Estimates for ideal, clean interfaces

We ran surrogate r2SCAN+rVV10 on β-ThCl₄(001) on trigonal BaMg₂P₂(101̄1) and found that its ideal work of separation is 0.6 J/m2.
When cubic MgSe(100) on cubic AlP(100) is calculated with surrogate r2SCAN+rVV10, the ideal work of separation is 1.2 J/m2.
We ran surrogate r2SCAN+rVV10 on cubic TiN(100) on half-Heusler TaRuSb(100) (remark: this method failed a lab check: work of separation) and found that its ideal work of separation is 2.1 J/m2.
When hexagonal Zr(0001) on cubic RuAl(111) is calculated with surrogate r2SCAN+rVV10, the ideal work of separation is 5.4 J/m2.
When Im-3m Ta(100) on P63/mmc Zr2InN(0001) is calculated with surrogate r2SCAN+rVV10, the ideal work of separation is 3.6 J/m2.
When orthorhombic Ru₅Si₃(110) on fcc Pt(100) is calculated with surrogate r2SCAN+rVV10, the ideal work of separation is 4.9 J/m2.
We ran surrogate r2SCAN+rVV10 on cubic RhSi(100) on hexagonal Tm(101̄1) and found that its ideal work of separation is 3.7 J/m2.
When cubic C(100) on TiO₂(112) [I4₁/amd] is calculated with surrogate r2SCAN+rVV10, the ideal work of separation is 2.8 J/m2.
We ran surrogate r2SCAN+rVV10 on orthorhombic PbZrO₃(100) on orthorhombic Sc₂Te₃(001) and found that its ideal work of separation is 0.7 J/m2.
When cubic HoTl(111) on rutile IrO₂(110) is calculated with surrogate r2SCAN+rVV10, the ideal work of separation is 4.5 J/m2.
We ran surrogate r2SCAN+rVV10 on P63/mmc Cr2AlC(0001) on Fd-3m ZnRh2O4(100) (remark: this method failed a lab check: work of separation) and found that its ideal work of separation is 4.6 J/m2.
When AlB2-type ThNi₂(0001) on hexagonal Mg(0001) is calculated with surrogate r2SCAN+rVV10, the ideal work of separation is 2.9 J/m2.
We ran surrogate r2SCAN+rVV10 on P6/mmm YGa2(0001) on P63mc CuI(11-20) (remark: this method failed a lab check: work of separation) and found that its ideal work of separation is 1.6 J/m2.
When cubic YZn(100) on rhombohedral PdCoO₂(011̄2) is calculated with surrogate r2SCAN+rVV10, the ideal work of separation is 3.7 J/m2.
When a Rh(111) coating on Al₂O₃(112̄0) (corundum structure) is calculated with surrogate r2SCAN+rVV10 (remark: this method failed a lab check: a work of adhesion's change between two substrates), the ideal work of separation is 1.7 J/m2.
We ran surrogate r2SCAN+rVV10 on R-3 ZnSnF6(01-12) on Cmcm InPO4(011) and found that its ideal work of separation is 1 J/m2.
When cubic CdF₂(110) on tetragonal ZnF₂(100) is calculated with surrogate r2SCAN+rVV10, the ideal work of separation is 0.7 J/m2.
We ran surrogate r2SCAN+rVV10 on hexagonal Nb₄AlC₃(0001) on cubic BaSe(100) (remark: this method failed a lab check: work of separation) and found that its ideal work of separation is 1.2 J/m2.
When fluorite-type NiSi₂(110) on α-Mg₃Sb₂(0001) is calculated with surrogate r2SCAN+rVV10 (remark: this method failed a lab check: work of separation), the ideal work of separation is 1 J/m2.
When P6/mmm ThIr5(0001) on P63mc BeO(10-10) is calculated with surrogate r2SCAN+rVV10 (remark: this method failed a lab check: work of separation), the ideal work of separation is 1.6 J/m2.
We ran surrogate r2SCAN+rVV10 on Pmmn Cu3Sn(100) on Pm-3m HfRu(110) and found that its ideal work of separation is 3.3 J/m2.
When orthorhombic IrGe(001) on orthorhombic K₂PtS₂(001) is calculated with surrogate r2SCAN+rVV10 (remark: this method failed a lab check: work of separation), the ideal work of separation is 0.5 J/m2.
We ran surrogate r2SCAN+rVV10 on Pm-3m HfRu(111) on Pnma Ni2Ge(101) and found that its ideal work of separation is 4 J/m2.
When orthorhombic VB(010) on C40 NbGe₂(0001) is calculated with surrogate r2SCAN+rVV10, the ideal work of separation is 4.5 J/m2.